Crystal  Space group  Case  Functional  Remark  Result
Rh(111) on TaN(001) (rock salt structure)  -  -  ML-r²SCAN+rVV10  this method failed a lab check  interface separation energy 4.30 J/m2
ordered In$_{0.5}$Al$_{0.5}$N  Pna2$_{1}$  H$_{\mathrm{i}}$ defect  ML-r²SCAN with HSE06 band edges  further charges may be stable  charge-state transition level (+/0) referenced to the VBM 2.73 eV
In0.6875Ga0.3125As0.75P0.25/CdS on ZnTe(001)  -  -  ML-HSE06 + spin-orbit coupling  this method failed a lab check  hole barrier from In$_{0.6875}$Ga$_{0.3125}$As$_{0.75}$P$_{0.25}$ into CdS 1.19 eV
Ca$_{2}$Pd$_{2}$Ag  C2/c  (110) slab  ML-DFT (r2SCAN)  -  γ$_{surf}$ 0.93 J/m2
Mg3Te2Se  Cc  (101) surface, from the bulk band edges  ML-hybrid DFT (HSE06)  -  VBM depth below vacuum 6.41 eV
Al(111) deposited on Al-terminated Ti$_{2}$AlC(0001)  -  -  ML-r²SCAN+rVV10  this method failed a lab check  interface separation energy 2.10 J/m2
Pb$_{2}$ZrO$_{5}$  P2$_{1}$  -  ML-HSE06+D3  -  estimated band-gap energy 2.31 eV
Rh$_{5}$Zn$_{3}$  P4/mmm  neutral V$_{\mathrm{Zn}}$ defect, Zn-rich  ML-DFT (r2SCAN)  -  E$_{form}$ 2.13 eV
InNbO$_{4}$  C2/m  (010) slab, from the bulk band edges  ML-DFT (r2SCAN)  -  VBM depth below vacuum 7.08 eV
Cmc21 Ag5SbS4(010) on Fm-3m MgS(100)  -  -  ML-r²SCAN+rVV10 with HSE06 band edges  -  hole barrier from Ag$_{5}$SbS$_{4}$ into MgS 0.11 eV
Tc impurity in Al at T = 500 K  -  -  ML-DFT (r2SCAN)  -  ΔG$_{seg}$ at grain boundaries -0.28 eV
BaZrGe$_{2}$O$_{7}$  C2  Ba_Ge + Ge_Ba antisite pair, charge: 0  ML-DFT (r2SCAN)  -  formation energy of a pair of neighbouring anti-site defects 5.64 eV